a-Ta0.77La0.23O1.766N0.336 / ML-hybrid DFT (HSE06) (remark: a learned potential made the glass) / predicted gap with tail states 3.9 eV
MgMoO4 [P-1], (011) surface, from the bulk band edges / ML-DFT (r2SCAN) / ionization potential 7.9 eV
CuPtPd [Pnma], neutral Pd vacancy, Pd-rich / ML-DFT (r2SCAN) / formation energy 1.2 eV
Ni6SnGeSb [P-6] / ML-DFT (r2SCAN) / shear modulus 57 GPa
amorphous Ti0.7La0.3O1.35N0.34 on 4H-SiC / ML-r²SCAN with hybrid band edges (remark: a learned potential made the glass; this method failed a lab check) / electron barrier -0.6 eV
Im-3m Cr(100) on F-43m AlSb(111)B / ML-r²SCAN+rVV10 with HSE06 band edges (remark: this method failed a lab check) / electron barrier 1.1 eV
P4/mmm FePt(100) on Fm-3m SrSe(100), fit 2 / ML-r²SCAN+rVV10 with HSE06 band edges (remark: this method failed a lab check) / electron barrier 0.9 eV
a-Al2O3/Ag3W interface / ML-DFT (r2SCAN) (remark: a learned potential made the glass) / unrelaxed work of separation 0.6 J/m²
TlSbTeS (1-10) surface [P-1] / ML-r²SCAN+rVV10 / surface energy 0.3 J/m²
CoTaB4 (10-11) surface [P-6m2] / ML-DFT (r2SCAN) / surface energy 2.4 J/m²
GaYAs2 (010) surface [Pna2_1] / ML-r²SCAN+rVV10 / ionization potential 4.7 eV
a-B0.64Si0.36O1.222N0.305 / ML-r²SCAN+rVV10 (remark: a learned potential made the glass) / formation energy -2.3 eV/atom